At the ML-r2SCAN+rVV10 with HSE06 band edges level, the spinel MgSc$_{2}$S$_{4}$(110)/tetragonal Ga$_{2}$AsP(112) [zincblende (110)] interface shows a valence band step from Ga$_{2}$AsP to MgSc$_{2}$S$_{4}$ of -1.69 eV. At the ML-r2SCAN with HSE06 band edges level, a S-on-Al antisite in Zn$_{3}$Al$_{2}$S$_{6}$ (space group C2) (remark: further charges may be stable) shows a (1+/0) defect level above the top of the valence band of 1.07 eV. At the ML-r2SCAN+rVV10 level, FeGaSn$_{7}$ (space group P-43m) shows a bulk elastic modulus of 51.8 GPa. According to ML-r2SCAN, ThPtO$_{4}$ (001) (space group I4$_{1}$/a) has a surface energy σ of 1.32 J/m². According to ML-r2SCAN+rVV10, monolayer WSi$_{2}$N$_{4}$ contacted by W(100) has an unrelaxed separation energy per unit area of 1.07 J/m². According to ML-r2SCAN+rVV10, tetragonal ZrSiS(001) on top of tetragonal Ca$_{3}$BN$_{3}$(110) (remark: this method failed a lab check) has a work of separation of 0.74 J/m². According to ML-HSE06, Cu$_{3}$Ti$_{2}$N$_{8}$ (space group P-1) has an estimated VBM–CBM gap of 0.08 eV. According to ML-r2SCAN, Cs$_{3}$GaO$_{3}$ (space group P2$_{1}$/c) has a m$_{e}$* of 0.40 m0.